ML-r2SCAN gives the (011) GeAs2S5 surface (No. 2) an ionization potential (IP) of 6.21 eV.
ML-r2SCAN+rVV10 predicts that the (001) surface plane of potassium calcium thorium sulfide K2CaThS4 (No. 10) has an ionization potential (IP) of 2.74 eV.
ML-r2SCAN gives the (0001) NdYB2N4 surface (No. 155) (remark: 4f levels left out) an ionization potential (IP) of 3.16 eV.
ML-r2SCAN+rVV10 predicts that the (100) surface of Lu2GeSnTe6 (Fdd2) has an ionization potential (IP) of 5.03 eV.
ML-r2SCAN gives the (100) Na2SiOS2 surface (No. 36) an ionization potential (IP) of 5.09 eV.
ML-r2SCAN gives the (110) GeSi26C27 surface (No. 216) an ionization potential (IP) of 5.62 eV.
ML-r2SCAN predicts that the (001) Ti(PO4)F surface (No. 85) has an ionization potential (IP) of 9.15 eV.
ML-r2SCAN gives the (001) Cu3Ge2O7 surface (No. 139) an ionization potential (IP) of 6.77 eV.
ML-r2SCAN gives the (001) boron oxyfluoride surface (No. 59) an ionization potential (IP) of 9.16 eV.
ML-r2SCAN+U gives the (010) surface of YSn2SbO8 (Immm) an ionization potential (IP) of 7.53 eV.
ML-r2SCAN predicts that the (101) surface plane of magnesium cadmium indium sulfide Mg3CdIn4S10 (No. 81) has an ionization potential (IP) of 6.33 eV.
ML-r2SCAN+rVV10 predicts that the (101) surface plane of lithium calcium cerium sulfide Li2CaCeS4 (No. 10) has an ionization potential (IP) of 5.57 eV.
ML-r2SCAN predicts that the (10-11) surface of CSiSeS (R3m) has an ionization potential (IP) of 5.39 eV.
ML-r2SCAN gives the (100) uranium trioxide surface (No. 227) an ionization potential (IP) of 7.41 eV.
ML-r2SCAN gives the (10-14) Sc2Ti4Ga6Se5O15 surface (No. 160) an ionization potential (IP) of 5.54 eV.
ML-r2SCAN predicts that the (111) surface plane of copper zinc platinum oxide Cu2ZnPtO4 (No. 65) has an ionization potential (IP) of 5.27 eV.
ML-r2SCAN predicts that the (11-20) surface of CsAgF2 (R-3m) has an ionization potential (IP) of 4.95 eV.
ML-r2SCAN predicts that the (110) surface of Sc2MnS4 (I-4m2) has an ionization potential (IP) of 5.94 eV.
ML-r2SCAN+rVV10 predicts that the (0001) KTaWMoSe6 surface (No. 174) has an ionization potential (IP) of 2.39 eV.
ML-r2SCAN predicts that the (101) surface of Sn3P4 (Pnma) has an ionization potential (IP) of 5.16 eV.
ML-r2SCAN+rVV10 gives the (011) surface of GaTeBr (Pnnm) an ionization potential (IP) of 6.39 eV.
ML-r2SCAN predicts that the (101) calcium pyroniobate surface (No. 92) has an ionization potential (IP) of 6.42 eV.
ML-r2SCAN+rVV10 gives the (10-12) surface plane of rubidium beryllium iodide RbBe2I5 (No. 157) an ionization potential (IP) of 6.15 eV.
ML-r2SCAN predicts that the (110) silver indium telluride surface (No. 122) has an ionization potential (IP) of 5.36 eV.